Estimated by a model fitted to DFT

{"compound": "dimolybdenum boride (101) (I4/mcm) on top of titanium(10-10) (P6_3/mmc)", "method": "ML-estimated r²SCAN+rVV10", "work of separation [J m-2]": 5.27}
{"compound": "copper tantalum selenide (100) (P-43m) on top of zinc diphosphide (001) (P4_32_12)", "method": "ML-estimated r²SCAN+rVV10", "work of separation [J m-2]": 0.61}